Machine-learning estimates, not calculations

Q: What does estimated HSE06 give for In at a site normally held by Zr directly beside S substituting for O in monoclinic ZrO2 (remark: shallow levels aren't counted)?
A: The +1/-1 ionization level above the VBM is 2.13 eV.

Q: What does ML-predicted HSE06 give for a complex of Se at a site normally held by O and La at a site normally held by Al at nearest-neighbour separation in α-Al2O3 (remark: shallow levels aren't counted)?
A: The ε(+1/0) − E_V is 2.29 eV.

Q: What does ML-HSE06 give for Ca on the Hf sublattice paired with substitutional Te on the O site at nearest-neighbour distance in polar orthorhombic HfO2 (remark: shallow levels aren't counted)?
A: The transition level for +6/+4 relative to the VBM is 0.55 eV.

Task: estimate the ML-HSE06 result for a silver atom occupying a silicon site next to nitrogen on the carbon site in 4H-SiC (remark: shallow levels aren't counted).
Answer: -1/-2 thermodynamic level (from VBM) 1.95 eV